Approximate values from a learned model for possibly hypothetical materials (not simulated directly).

Calculations on the Ni<sub>Mg</sub> defect in magnesium metasilicate (R-3) (in the growth limit that most favours this defect) with ML-r2SCAN with HSE06 band edges (remark: further charges may be stable) yield a defect formation energy with E<sub>F</sub> halfway between the VBM and CBM of 0.04 eV. Calculations on WIr<sub>3</sub> on an AlN(10-10) substrate with ML-r2SCAN with HSE06 band edges (remark: this method failed a lab check) yield an n-type SBH of 3.04 eV. Calculations on Cr<sub>3</sub>Ge on a BP(001) substrate with ML-r²SCAN yield a specific interface energy γ<sub>i</sub> of 2.04 J m-2. With ML-r²SCAN, we obtain for Ga in dilute solid solution in β-calcium a dissolution energy from the elemental solute of -0.30 eV. Calculations on Ga<sub>3</sub>H<sub>8</sub>Ir<sub>3</sub>Li<sub>2</sub>Ti<sub>2</sub> (P4/mmm) with ML-r²SCAN yield a predicted bandgap energy of 0.00 eV. With ML-r²SCAN, we obtain for Bi<sub>2</sub>MgO<sub>5</sub> (Cmcm) (remark: without LO-TO splitting) an ω<sub>max</sub>(Γ) of 592 cm-1. With ML-HSE06 + spin-orbit coupling, we obtain for the junction between GaAs and InAsP (P content 37.5%), strained to InP (001) (remark: this method failed a lab check) a band offset CBM(InAs<sub>0.625</sub>P<sub>0.375</sub>) − CBM(GaAs) of -0.21 eV. Calculations on a Ba<sub>3</sub>Pt electrode on a-ZrO<sub>2</sub>, interfacial oxygen 7 nm⁻² with ML-r²SCAN (remark: a learned potential made the glass; this method failed a lab check) yield a metal gate effective work function of 3.63 eV. With ML-r²SCAN, we obtain for melt-quenched amorphous SiScAlO<sub>x</sub>N<sub>y</sub> (Si:Sc:Al = 43:30:27, O:N = 86:14) (remark: a learned potential made the glass) a predicted energy gap including band tails of 3.48 eV. Calculations on Cr<sub>3</sub>Ga on a CdTe(110) substrate with ML-r2SCAN with HSE06 band edges (remark: this method failed a lab check) yield an n-type SBH of 0.06 eV. With ML-HSE06, we obtain for GaLi<sub>3</sub>N<sub>4</sub>Y<sub>2</sub> (P-3m1) a predicted bandgap energy of 2.54 eV. Calculations on the H<sub>i</sub> defect in orthorhombic indium vanadate with ML-r2SCAN with HSE06 band edges (remark: further charges may be stable) yield a (+1/0) defect level above the top of the valence band of 3.23 eV.